Machine-learning estimates, not calculations

According to surrogate HSE06, interstitially diffusing Sr [+2] in ZnSe (zinc-blende) has a migration barrier of 1.19 eV.
According to surrogate HSE06, N at an interstitial site immediately neighbouring the F interstitial in m-HfO2 has a binding energy of the neutral pair of 2.26 eV.
At the ML-estimated HSE06 level, yttrium substituting for gallium paired with yttrium in place of one gallium atom in wurtzite GaN in P63mc shows a binding energy at E_F = the conduction band's bottom of -0.11 eV.
At the ML-estimated HSE06 level, Te substituting for Si and one S atom in place of a host Si atom on neighbouring sites in 4H-SiC shows a reaction energy gain for S_Si(+1) + Te_Si(+2) → S_Si–Te_Si(+3) of -0.68 eV.
According to ML-predicted HSE06, N replacing an O atom next to a Co interstitial in zircon-type HfSiO4 has a fixed-charge binding energy (q = -2) of -0.03 eV.
According to estimated HSE06, a single S atom replacing O paired with an extra F atom between lattice sites at nearest-neighbour distance in quartz-type GeO2 has a binding energy (Fermi level at the conduction band's bottom) of 0.46 eV.
According to surrogate HSE06, vacancy-mediated Mn_Ga (V_Ga partner) with charge -3 in Ga2O3 in C2/m (β-phase) has a migration barrier of 2.23 eV.
According to estimated HSE06, N at a site normally held by O and N substituting for O on neighbouring sites in rutile SnO2 has an energy released by the reaction N_O(0) + N_O(0) → N_O–N_O(0) of 0.32 eV.